Task: estimate the ML-DFT (r2SCAN) result for orthorhombic Ce4Ni3N7 (Immm).
Answer: ħω_p 1.4 eV

Task: estimate the ML-r²SCAN, from the Fermi surface result for monoclinic Zr3Sc36Nb4C21N4 (C2/m).
Answer: mean free-carrier plasma frequency ω_pl 1.7 eV

Task: estimate the ML-DFT (r2SCAN) result for Ca2CuRhSi2 (P-4m2).
Answer: ħω_p 4.1 eV

Q: What does ML-DFT (r2SCAN) give for orthorhombic HoOsB2 (Pnma)?
A: The ħω_p is 1.9 eV.

Q: What does ML-DFT (r2SCAN) give for rhombohedral Ag4Au4Sr3 (R-3m)?
A: The ħω_p is 4.4 eV.

Q: What does ML-DFT (r2SCAN) give for tetragonal TaFeNi14 (P4/mmm)?
A: The ħω_p is 3.3 eV.

Q: What does ML-DFT (r2SCAN) give for La4Al4ZnCu4Bi (Cm)?
A: The ħω_p is 2.4 eV.

Task: estimate the ML-r²SCAN+rVV10 result for orthorhombic CuHfTaTe5 (Cmc2_1).
Answer: ħω_p 1.1 eV

Task: estimate the ML-DFT (r2SCAN) result for orthorhombic ZrNi5Pt3 (Cmcm).
Answer: ħω_p 3.5 eV

Task: estimate the ML-DFT (r2SCAN) result for orthorhombic NdMn4Si2 (Cmmm).
Answer: ħω_p 2.6 eV

Q: What does ML-DFT (r2SCAN) give for rhombohedral TeSrPt10Sb2 (R-3)?
A: The ħω_p is 2.6 eV.

Q: What does ML-r²SCAN+rVV10 give for RbIr2Sb2 (I4/mmm)?
A: The ħω_p is 3.4 eV.

Q: What does ML-r²SCAN+rVV10, from the Fermi surface give for monoclinic La6CSe5 (C2/m)?
A: The mean free-carrier plasma frequency ω_pl is 3.6 eV.

Task: estimate the ML-DFT (r2SCAN) result for triclinic Mg2B4Pd5Pt4W3 (P-1).
Answer: ħω_p 3.2 eV

Task: estimate the ML-DFT (r2SCAN) result for Zr2Pt2Al (C222).
Answer: ħω_p 3.4 eV

Q: What does ML-DFT (r2SCAN) give for tetragonal Sr4Zr2Ga3Si3Au8 (P4/nmm)?
A: The ħω_p is 3.4 eV.